Surrogate-model predictions

{"formula": "Pm-3m ScPt(111) on R-3m Pt3Te4(0001)", "xc": "ML-r2SCAN+rVV10", "work of separation W_sep [J m⁻²]": 1.6}
{"formula": "SrMg₂Sb₂ (0001) (P-3m1) grown on ZnF₂ (101) (P4₂/mnm)", "xc": "ML-r2SCAN+rVV10", "work of separation W_sep [J m⁻²]": 0.91}
{"formula": "Fe(110) on N-ended Ta2N(−12−11) (ε-Fe2N structure)", "xc": "ML-r2SCAN+rVV10", "remark": "this method has passed no lab check, and failed one on pairs that react", "work of separation W_sep [J m⁻²]": 3.81}
{"formula": "Ca₃Ti₂O₇ (100) (Cmc2₁) grown on Ca₂Ta₂O₇ (100) (Fd-3m)", "xc": "ML-r2SCAN+rVV10", "work of separation W_sep [J m⁻²]": 1.37}
{"formula": "MgAl₂O₄ (100) (Fd-3m) grown on GaAs (100) (F-43m)", "xc": "ML-r2SCAN+rVV10", "work of separation W_sep [J m⁻²]": 2.2}
{"formula": "Pna21 BeSiN2(010) on Pnma BaCl2(001)", "xc": "ML-r2SCAN+rVV10", "work of separation W_sep [J m⁻²]": 0.55}
{"formula": "Pmmn Cu3Ge(001) on P63mc CdS(10-10)", "xc": "ML-r2SCAN+rVV10", "remark": "this method failed a lab check: work of separation", "work of separation W_sep [J m⁻²]": 1.06}
{"formula": "Cu (100) (Fm-3m) grown on CaO (100) (Fm-3m)", "xc": "ML-r2SCAN+rVV10", "remark": "this method failed a lab check: work of separation", "work of separation W_sep [J m⁻²]": 0.82}
{"formula": "CoPt (001) (P4/mmm) grown on Ni₂In₃ (10-10) (P-3m1)", "xc": "ML-r2SCAN+rVV10", "work of separation W_sep [J m⁻²]": 3.47}
{"formula": "R-3m Ti8C5(0001) on P213 CoSi(100)", "xc": "ML-r2SCAN+rVV10", "work of separation W_sep [J m⁻²]": 4.56}
{"formula": "Co (111) (Fm-3m) grown on TiAl₃ (001) (I4/mmm)", "xc": "ML-r2SCAN+rVV10", "work of separation W_sep [J m⁻²]": 4.17}
{"formula": "Fm-3m LaTe(100) on Pm-3m ScPt3(100)", "xc": "ML-r2SCAN+rVV10", "work of separation W_sep [J m⁻²]": 2.7}
{"formula": "Zn₂PN₃ (100) (Cmc2₁) grown on C (111) (Fd-3m)", "xc": "ML-r2SCAN+rVV10", "work of separation W_sep [J m⁻²]": 1.89}
{"formula": "TaAs₂ (10-1) (C2/m) grown on Pd₂Si (0001) (P-62m)", "xc": "ML-r2SCAN+rVV10", "work of separation W_sep [J m⁻²]": 1.8}
{"formula": "BaO (100) (Fm-3m) grown on ZnGa₂Te₄ (100) (I-4)", "xc": "ML-r2SCAN+rVV10", "work of separation W_sep [J m⁻²]": 0.32}
{"formula": "I41/amd WB(001) on Pm-3n Nb3Ge(100)", "xc": "ML-r2SCAN+rVV10", "work of separation W_sep [J m⁻²]": 4.48}
{"formula": "MnPt (101) (P4/mmm) grown on ZrO₂ (111) (Fm-3m)", "xc": "ML-r2SCAN+rVV10", "remark": "this method failed a lab check: work of separation", "work of separation W_sep [J m⁻²]": 1.2}
{"formula": "YB₁₂ (111) (Fm-3m) grown on PrHg (100) (Pm-3m)", "xc": "ML-r2SCAN+rVV10", "work of separation W_sep [J m⁻²]": 3.73}
{"formula": "LaCu₂ (10-11) (P6/mmm) grown on TaRu (110) (P4/mmm)", "xc": "ML-r2SCAN+rVV10", "work of separation W_sep [J m⁻²]": 3.13}
{"formula": "Fddd TiGe2(010) on Fm-3m VH2(111)", "xc": "ML-r2SCAN+rVV10", "work of separation W_sep [J m⁻²]": 2.29}
{"formula": "Ti₂AlN (0001) (P6₃/mmc) grown on Tl (10-10) (P6₃/mmc)", "xc": "ML-r2SCAN+rVV10", "work of separation W_sep [J m⁻²]": 2.39}
{"formula": "Os (0001) in contact with RhSi (110)", "xc": "ML-r2SCAN+rVV10", "remark": "this method has passed no lab check, and failed one on pairs that react", "work of separation W_sep [J m⁻²]": 3.89}
{"formula": "Cu₂HgSiTe₄ (110) (I-42m) grown on GeTe (11-20) (R3m)", "xc": "ML-r2SCAN+rVV10", "work of separation W_sep [J m⁻²]": 0.61}
{"formula": "Sr (0001) (P6₃/mmc) grown on MgI₂ (0001) (P-3m1)", "xc": "ML-r2SCAN+rVV10", "remark": "this method failed a lab check: work of separation", "work of separation W_sep [J m⁻²]": 0.27}